Surrogate-model predictions

Q: What does estimated r²SCAN+rVV10 give for Cr2AlC(0001) [P6_3/mmc] on CdSe(0001)A [P6_3mc] (remark: this method failed a lab check: work of separation)?
A: The work of separation is 2.4 J/m^2.

Q: What does estimated r²SCAN+rVV10 give for Os(10-10) [P6_3/mmc] on Nb3B4(001) [Immm]?
A: The work of separation is 5.4 J/m^2.

Task: estimate the estimated r²SCAN+rVV10 result for Y2C3(100) [I-43d] on CuI(100) [F-43m] (remark: this method failed a lab check: work of separation).
Answer: work of separation 0.9 J/m^2

Task: estimate the estimated r²SCAN+rVV10 result for Zr3Te(100) [I-4] on AlInN2(100) [Pmc2_1] [wurtzite (11-20)] (remark: this method failed a lab check: work of separation).
Answer: work of separation 3.2 J/m^2